Machine-learning estimates, not calculations

Calculations on orthorhombic Sr2Ge(001) on top of orthorhombic AlGaN2(010) [wurtzite (10-10)] with estimated r²SCAN+rVV10 yield a work of separation (WoS) of 1.44 J/m^2.